Estimated by a model fitted to DFT

crystal; method; remark; work of separation [J/m²]
PdGe(101) on top of BaHI(001); ML-predicted r²SCAN+rVV10; this method failed a lab check: work of separation; 0.3
LaZn(110) on top of InTe(111); ML-predicted r²SCAN+rVV10; -; 1.9
ThTe(110) on top of ZrSi2(021); ML-predicted r²SCAN+rVV10; -; 2
SnO2(100) on top of PtP2(110); ML-predicted r²SCAN+rVV10; -; 2.1
MgF2(101) on top of Sc2Te3(001); ML-predicted r²SCAN+rVV10; -; 0.6
Ni3N(11-21) on top of InSbS3(001); ML-predicted r²SCAN+rVV10; this method failed a lab check: work of separation; 1.6
HfTe3(001) on top of MgAl2O4(110); ML-predicted r²SCAN+rVV10; this method failed a lab check: work of separation; 0.4
Pt3Sn(111)/Co-terminated CoSi(111); ML-predicted r²SCAN+rVV10; this method has passed no lab check, and failed one on pairs that react; 3.1
MoP(10-10) on top of HfS2(0001); ML-predicted r²SCAN+rVV10; this method failed a lab check: work of separation; 0.4
MgMoN2(10-12) on top of BaTe3(001); ML-predicted r²SCAN+rVV10; -; 1
Fd-3m PrMg2(110) on R-3m CuGaO2(01-12); ML-predicted r²SCAN+rVV10; this method failed a lab check: work of separation; 2
Nb(111) on top of Pt(100); ML-predicted r²SCAN+rVV10; -; 6.3